formula, space group, method, result
Fr2HfO11Si4, P-4m2, ML-DFT (r2SCAN), mh* 4.8 mₑ
K3BeCl5, I4/mcm, ML-DFT (r2SCAN), mh* 3.4 mₑ
BaGa2Se2Te2, Cccm, ML-r²SCAN+rVV10, mh* 0.69 mₑ
Ga10H14S2, C2/c, ML-r²SCAN+rVV10, mh* 1.31 mₑ
Ba3Fe2O8, R-3m, ML-r²SCAN+U, mh* 4.1 mₑ
KLa2Br7, Cm, ML-r²SCAN+rVV10, mh* 3.09 mₑ
ordered Nd2Mg0.4Hg0.6Se4, C2/m, ML-DFT (r2SCAN), mh* 1.28 mₑ
AgP3Se6, C2, ML-r²SCAN+rVV10, mh* 0.81 mₑ
BeMg2SSe2, Cmc21, ML-DFT (r2SCAN), mh* 1.22 mₑ
Br5ORb2Ta, I4mm, ML-r²SCAN+rVV10, mh* 1.53 mₑ
CdInSbTe, R3m, ML-r²SCAN+rVV10, mh* 0.37 mₑ
Bi2Cr3O12, C2/c, ML-r²SCAN+rVV10, mh* 2.67 mₑ
ScSb(BO3)2, P-1, ML-DFT (r2SCAN), mh* 2.33 mₑ
SrAl4Te7, Pmn21, ML-r²SCAN+rVV10, mh* 1.29 mₑ
AlAsCaO, P63mc, ML-DFT (r2SCAN), mh* 0.64 mₑ
BaZn2P2, P-3m1, ML-DFT (r2SCAN), mh* 0.43 mₑ
SrGaAlSe4, P4/nbm, ML-DFT (r2SCAN), mh* 0.92 mₑ
MgN3RbW, Cmcm, ML-DFT (r2SCAN), mh* 0.98 mₑ
Ag3In7S12, C2/m, "ML-r²SCAN+rVV10, without spin-orbit coupling, averaged at 300 K, over all directions", direction-averaged hole mass 1.02 mₑ
C9Li4S4, C2/c, ML-r²SCAN+rVV10, mh* 1.76 mₑ
AsCsMnO7P, P41, ML-r²SCAN+U, mh* 6.4 mₑ
SrSn2I6, C2/m, ML-r²SCAN+rVV10, mh* 1.08 mₑ
Fe2Mo3Na4O14, R3m, ML-r²SCAN+U, mh* 7.3 mₑ
F6RbTl2W, C2/m, ML-r²SCAN+U, mh* 16.6 mₑ